We used a machine-learned model to estimate what the named method would give for every value below; these are not calculations or measurements. Some random noise has been added.

The ML-predicted HSE06 total binding energy (energy released on assembling the neutral cluster from isolated neutral defects) for the NGaV cluster in germanium is about 2.4 eV.
The ML-predicted r2SCAN+rVV10 number for the work of separation of Ir(111) deposited over O impurities at 3.7e14 cm⁻² on V-ended VB2(0001) (aluminium diboride structure) (remark: this method has passed no lab check, and failed one on pairs that react) is 3.6 J/m².
Estimated interfacial dopant segregation energy for interstitial S at the interface of SiGe(110) with an overlayer of HfN (rock salt) (remark: an idealized interface) (ML-predicted r2SCAN): about -3.20 eV.
For an interstitial Li atom next to the Ta interstitial in wurtzite GaN, the binding energy (separated minus paired, all defects neutral) expected from ML-predicted HSE06 is 0.35 eV.
Turning to Ni(001) on β-NaFeO2-type LiGaO2(010) with 5.6e14 atoms/cm² of F between them (remark: this method failed a lab check: a work of adhesion's change between two substrates), the ML-predicted r2SCAN+rVV10 relaxed work of separation (cost per unit area of detaching the film, with the impurity on the more favourable face) amounts to 1.5 J/m2.
Result for In(101) deposited over Cl at an areal density of 6.5 nm^-2 on SiC(11-20) (4H structure) (remark: this method failed its lab check), ML-predicted r2SCAN+rVV10 level, film-substrate work of separation (including relaxation, with the impurity remaining on the surface where it is more stable): about 1.4 J/m2.
Based on ML-predicted r2SCAN, the segregation energy per dopant atom for the Hf5Ge3/SiGe(001) interface with As on the Si sublattice (remark: an idealized interface) is estimated at about -1.24 eV.
